A fitted model's guesses for real and hypothetical materials (not calculations)

[ML-PBEsol] BaPd2Ge2 [I4/mmm], (103) slab: work function = 3.40 eV
[an ML model of a dielectric-dependent hybrid + spin-orbit coupling] AgNbO3/KNbO3 on Na0.5Ag0.5Ta0.5Nb0.5O3(001) (remark: this method failed a lab check): electron barrier from the first layer into the second = -0.06 eV
[ML-r2SCAN] CaMg3Ga4Pd3 [P4/mmm]: plasma frequency = 5.55 eV
[ML-HSE06 + spin-orbit coupling] InAs–Al0.0625Ga0.9375P heterointerface grown on In0.25Al0.75As(001) (remark: this method failed a lab check): electron barrier from the first layer into the second = 0.57 eV
[ML-RPBE] Zn4Bi2Sb3AuO16 [C2/m], (60-1) slab: adsorption energy of OH by RPBE = 1.19 eV
[ML-r2SCAN with hybrid band edges] 4H-SiC covered by a-Sm2O3 (remark: a learned potential made the glass; this method failed a lab check; 4f levels left out): electron barrier = -0.41 eV
[ML-r2SCAN] Na6Hf3Sn5O17 [F-43m]: electronic permittivity = 3.98
[ML-r2SCAN+rVV10] TiN (001) coating on Ta3N5 (110) (remark: this method failed a lab check): work of separation = 1.36 J/m²
[ML-HSE06] Cu6Zn3As4S12 [R3], Li_{Zn} (remark: further charges may be stable): transition level above valence band (0/-1) = 0.06 eV
[ML-r2SCAN] SrAgScSe3 [P21/m] (remark: without LO-TO splitting): highest zone-center phonon frequency = 244 cm-1
[ML-r2SCAN] 64.9SiO2-29.9La2O3-5.2SrO glass (mol%) (remark: a learned potential made the glass): formation energy = -3.35 eV/atom
[ML-r2SCAN+rVV10] I4/mmm Hf3Te2 (001)/P21/m MoTe2 (001) stack (remark: this method failed a lab check): work of separation = 0.34 J/m²